ML estimates for possibly hypothetical materials:

With ML-r2SCAN+rVV10, we obtain for R-3m Sb2Te3(0001) on Fd-3m Ge(110) (remark: this method failed a lab check) a W_sep of 0.61 J/m².
With ML-r2SCAN+rVV10, we obtain for Pmn21 WTe2(001) on P21 HfZrO4(001) [ferroelectric hafnia (100)] (remark: this method failed a lab check) a W_sep of 0.37 J/m².
Calculations on the rutile RuO₂(110)/orthorhombic ZrGeTe₄(010) interface with ML-r2SCAN+rVV10 (remark: this method failed a lab check) yield a W_sep of 0.54 J/m².
Calculations on Pm-3m SrZrO3(110) on C2/c SnNb2O6(100) with ML-r2SCAN+rVV10 (remark: this method failed a lab check) yield a W_sep of 0.78 J/m².
Calculations on the cubic PbTe(100)/tetragonal SrO₂(001) interface with ML-r2SCAN+rVV10 (remark: this method failed a lab check) yield a W_sep of 0.39 J/m².
Calculations on the fluorite-type PtIn₂(111)/rhombohedral KDyS₂(101̄4) interface with ML-r2SCAN+rVV10 (remark: this method failed a lab check) yield a W_sep of 0.63 J/m².
With ML-r2SCAN+rVV10, we obtain for P63/mmc Nb4AlC3(0001) on Fd-3m CaFe2O4(111) (remark: this method failed a lab check) a W_sep of 2.88 J/m².
Calculations on the orthorhombic Ba₂ZnSb₂(110)/α-Ti₃AlC₂(0001) interface with ML-r2SCAN+rVV10 (remark: this method failed a lab check) yield a W_sep of 1.66 J/m².
With ML-r2SCAN+rVV10, we obtain for Fm-3m Na2Se(110) on C2/m Ga2O3(100) (remark: this method failed a lab check) a W_sep of 0.54 J/m².
Calculations on the cubic ZrN(100)/cubic CdSe(111)A interface, lattice match 3 with ML-r2SCAN+rVV10 (remark: this method failed a lab check) yield a W_sep of 1.06 J/m².
Calculations on the cubic GeTe(100)/tetragonal Cu₂ZnSnSe₄(100) interface with ML-r2SCAN+rVV10 (remark: this method failed a lab check) yield a W_sep of 0.55 J/m².
With ML-r2SCAN+rVV10, we obtain for the tetragonal GeO₂(100)/rhombohedral Bi₂GeTe₄(0001) interface (remark: this method failed a lab check) a W_sep of 0.26 J/m².
Calculations on the fcc Pt(110)/zircon-type CaCrO₄(101) interface with ML-r2SCAN+rVV10 (remark: this method failed a lab check) yield a W_sep of 1.06 J/m².
Calculations on the tetragonal Sr₃Ti₂O₇(001)/cubic Y₂Ti₂O₇(110) interface with ML-r2SCAN+rVV10 (remark: this method failed a lab check) yield a W_sep of 1.22 J/m².
With ML-r2SCAN+rVV10, we obtain for the rhombohedral LiCoO₂(101̄4)/tetragonal Tb₂O₂Te(101) interface (remark: this method failed a lab check) a W_sep of 1.19 J/m².
With ML-r2SCAN+rVV10, we obtain for the tetragonal Na₂HgO₂(001)/cubic TbNiSb(100) interface (remark: this method failed a lab check) a W_sep of 1.28 J/m².
With ML-r2SCAN+rVV10, we obtain for the orthorhombic La₃TaO₇(100)/cubic BaSnO₃(100) interface (remark: this method failed a lab check) a W_sep of 2.04 J/m².
Calculations on P42/mbc SeO2(100) on Pnma Ca2GeO4(010) with ML-r2SCAN+rVV10 (remark: this method failed a lab check) yield a W_sep of 0.84 J/m².
Calculations on the tetragonal TiAl(101)/monoclinic ScAl₃N₄(010) [wurtzite (11-20)] interface with ML-r2SCAN+rVV10 (remark: this method failed a lab check) yield a W_sep of 2.26 J/m².
With ML-r2SCAN+rVV10, we obtain for the bcc Mo(100)/rhombohedral Cs₂O(0001) interface (remark: this method failed a lab check) a W_sep of 0.44 J/m².
Calculations on Fm-3m Pd(110) on F-43m GaP(110) with ML-r2SCAN+rVV10 (remark: this method failed a lab check) yield a W_sep of 3.04 J/m².
With ML-r2SCAN+rVV10, we obtain for the bcc Ta(110)/AuCu3-type TmIn₃(100) interface (remark: this method failed a lab check) a W_sep of 3.05 J/m².
Calculations on the delafossite PtCoO₂(011̄2)/InSe(0001) (P6̄m2) interface with ML-r2SCAN+rVV10 (remark: this method failed a lab check) yield a W_sep of 0.52 J/m².
With ML-r2SCAN+rVV10, we obtain for the orthorhombic ZrSi(010)/rhombohedral RbHoS₂(101̄4) interface, lattice match 2 (remark: this method failed a lab check) a W_sep of 0.71 J/m².
Calculations on the orthorhombic FeSe₂(001)/trigonal Ge₂As₂Te₅(0001) interface with ML-r2SCAN+rVV10 (remark: this method failed a lab check) yield a W_sep of 0.50 J/m².
With ML-r2SCAN+rVV10, we obtain for the trigonal Ag₂F(101̄0)/rhombohedral GeSb₂Te₄(0001) interface (remark: this method failed a lab check) a W_sep of 0.68 J/m².
With ML-r2SCAN+rVV10, we obtain for the triclinic HfZrO₄(101) [baddeleyite (-101)]/orthorhombic Ca₃SiO(110) interface (remark: this method failed a lab check) a W_sep of 1.51 J/m².
Calculations on Fm-3m LaMg3(111) on P31c Si3N4(10-10) with ML-r2SCAN+rVV10 (remark: this method failed a lab check) yield a W_sep of 3.13 J/m².
Calculations on Fm-3m Cs2PbCl6(111) on Pnnm OsSb2(010) with ML-r2SCAN+rVV10 (remark: this method failed a lab check) yield a W_sep of 0.67 J/m².
Calculations on F-43m ZnS(111)A on Cc Cu2SiS3(010) with ML-r2SCAN+rVV10 (remark: this method failed a lab check) yield a W_sep of 0.98 J/m².
With ML-r2SCAN+rVV10, we obtain for the perovskite KMgH₃(110)/tetragonal HfO₂(100) interface, lattice match 2 (remark: this method failed a lab check) a W_sep of 1.48 J/m².
Calculations on Fm-3m Ag(111) on Fd-3m ZrMo2(100) with ML-r2SCAN+rVV10 (remark: this method failed a lab check) yield a W_sep of 2.87 J/m².